# Predictions of a model fitted to DFT for possibly hypothetical materials

[ML-r²SCAN+rVV10] amorphous Si48Ti32Ta20 oxynitride with 22% N (remark: a learned potential made the glass): ρ = 4.27 g/cc
[ML-r²SCAN+rVV10] CuGa2C9N9 in R3: electron effective mass m* = 2.9 m0
[ML-r²SCAN+rVV10] Ti2H6C3O4 in P-1: K0 = 27.1 GPa
[ML-DFT-r2SCAN] PtCoO2/F-terminated diamond(110) metal-semiconductor junction: areal energy density of the interface = -5.19 J m-2
[ML-DFT-r2SCAN] Cu4Pd3Co2 in I4/mmm: ΔEf = -0.03 eV per atom
[ML-RPBE] Hf2Zr2B3As2 in C2, (001) surface: hydrogen adsorption energy calculated with the RPBE functional = -0.82 eV
[ML-r²SCAN+rVV10] amorphous Hf47Bi20Se33 (remark: a learned potential made the glass): formation energy per atom = -0.72 eV per atom
[ML-PBEsol+U] nickel titanium oxide in R-3: εs = 19.6
[ML-DFT-r2SCAN] MgAg2GeTe2Se2 in C2, (100) surface: VBM depth below vacuum = 5.19 eV
[ML-r²SCAN+rVV10] monolayer SnSe2 on Pt(110): unrelaxed separation energy per unit area = 2.59 J m-2
[ML-DFT-r2SCAN] amorphous Co88B8Fe4 (remark: a learned potential made the glass; the modulus is about 15% above a fully relaxed glass's): Young's modulus E = 159 GPa
[ML-r²SCAN with HSE06 band edges] ScNbO4 in Pnc2, Fe on Sc's site (remark: further charges may be stable): charge-state transition level (+/0) referenced to the VBM = 1.39 eV